Surrogate-model predictions

P diffusing interstitially in wurtzite beryllium oxide (space group P6₃mc, #186) (1- charge state) was studied in ML-predicted r2SCAN, where its migration barrier equals 1.52 eV.
Vacancy-assisted diffusion of substitutional C on O sites in rutile germania (space group P4₂/mnm, #136) (neutral charge state) was studied in surrogate r2SCAN, where its migration barrier equals 2.87 eV.
Vacancy-assisted diffusion of substitutional Cu on N sites in rocksalt titanium nitride (space group Fm-3m, #225) was studied in ML-predicted r2SCAN, where its migration barrier equals 3.47 eV.
Ga diffusing interstitially in zincblende zinc sulphide (space group F-43m, #216) (1+ charge state) was studied in surrogate r2SCAN, where its migration barrier equals 1 eV.
Within ML-estimated HSE06, Sb diffusing interstitially in zircon-type ZrSiO₄ (space group I4₁/amd, #141) (3+ charge state) is found to have a migration barrier of 1.45 eV.
Ta diffusing interstitially in cuprite copper(I) oxide (space group Pn-3m, #224) (1+ charge state) was studied in ML-HSE06, where its migration barrier equals 0.81 eV.
N migration by the interstitial mechanism in ZrO2 (space group P21/c) (monoclinic, charge -1) was studied in estimated r2SCAN, where its migration barrier equals 1.96 eV.
Ar migration by the interstitial mechanism in AlN (space group P63mc) (wurtzite, charge 0) was studied in estimated r2SCAN, where its migration barrier equals 0.98 eV.
Within ML-HSE06, vacancy-assisted diffusion of substitutional As on O sites in bixbyite scandia (space group Ia-3, #206) (1- charge state) is found to have a migration barrier of 3.19 eV.
Cl diffusing interstitially in diamond-cubic silicon (space group Fd-3m, #227) (1- charge state) was studied in ML-estimated HSE06, where its migration barrier equals 1.19 eV.
Within estimated r2SCAN, Ni migration by the interstitial mechanism in BAs (space group F-43m) (zinc-blende, charge +2) is found to have a migration barrier of 1.74 eV.
Vacancy-assisted diffusion of substitutional C on P sites in zincblende gallium phosphide (space group F-43m, #216) (neutral charge state) was studied in estimated HSE06, where its migration barrier equals 2.73 eV.